Machine-learning estimates, not calculations

crystal	functional	work of separation [J/m²]
Ru(0001) [P6$_{3}$/mmc]/BaPd(010) [Cmcm] interface	ML-predicted r2SCAN+rVV10	1.85
KNdTe$_{2}$(0001) [R$\bar{3}$m]/Al$_{4}$C$_{3}$(0001) [R$\bar{3}$m] interface	ML-predicted r2SCAN+rVV10	0.26
Co$_{2}$FeAl(100) [Fm$\bar{3}$m]/WC(10$\bar{1}$0) [P$\bar{6}$m2] interface	ML-predicted r2SCAN+rVV10	5.87
Pr$_{2}$O$_{3}$(0001) [P$\bar{3}$m1]/WSe$_{2}$(0001) [P6$_{3}$/mmc] interface	ML-predicted r2SCAN+rVV10	0.39